Machine-learning estimates, not calculations

We ran ML-r2SCAN+rVV10 on the ScPt3 (111)/Pb (110) interface and found that its work of interfacial separation is 2.3 J/m^2.
We ran ML-r2SCAN+rVV10 on the TaRu (111)/LaGa2 (10-11) interface and found that its work of interfacial separation is 3.3 J/m^2.
When the Ba3SnO (100)/SrMg (100) interface is calculated with ML-r2SCAN+rVV10, the work of interfacial separation is 1.2 J/m^2.
We ran ML-r2SCAN+rVV10 on MgTiO3 (10−14) with a Ga (010) overlayer (remark: this method failed a lab check: a work of adhesion's change between two substrates) and found that its work of separation (WoS) is 0.6 J/m^2.
When the monoclinic MoO2 (10-1)/Ta (111) interface is calculated with ML-r2SCAN+rVV10, the work of interfacial separation is 3.4 J/m^2.
When the YRh2 (111)/K2Pt (111) interface is calculated with ML-r2SCAN+rVV10 (remark: this method failed a lab check: work of separation), the work of interfacial separation is 1.6 J/m^2.
We ran ML-r2SCAN+rVV10 on Pm-3m FeCo(110) on Pca21 CoAsS(010) (remark: this method failed a lab check: work of separation) and found that its work of interfacial separation is 2.5 J/m^2.
We ran ML-r2SCAN+rVV10 on the V8N (100)/Ti5Se4 (100) interface and found that its work of interfacial separation is 2.3 J/m^2.
We ran ML-r2SCAN+rVV10 on the LaPb3 (100)/PrHg (110) interface and found that its work of interfacial separation is 1.5 J/m^2.
When Fm-3m GeTe(110) on P213 FeSi(110) is calculated with ML-r2SCAN+rVV10, the work of interfacial separation is 2 J/m^2.
When the TiC (100)/KF (100) interface is calculated with ML-r2SCAN+rVV10 (remark: this method failed a lab check: work of separation), the work of interfacial separation is 0.3 J/m^2.
When the Nb5Se4 (100)/MgCN2 (01-12) interface is calculated with ML-r2SCAN+rVV10 (remark: this method failed a lab check: work of separation), the work of interfacial separation is 0.2 J/m^2.
We ran ML-r2SCAN+rVV10 on the MgI2 (01-11)/ZnSb (010) interface and found that its work of interfacial separation is 0.3 J/m^2.
We ran ML-r2SCAN+rVV10 on the TiSi2 (010) (Cmcm)/Cu3NbSe4 (100) interface (remark: this method failed a lab check: work of separation) and found that its work of interfacial separation is 1.5 J/m^2.
When the ZrSi2 (010)/Ni3S2 (10-11) interface is calculated with ML-r2SCAN+rVV10, the work of interfacial separation is 2.8 J/m^2.
We ran ML-r2SCAN+rVV10 on the HfTe3 (001)/FeAl3Si2 (001) interface and found that its work of interfacial separation is 1 J/m^2.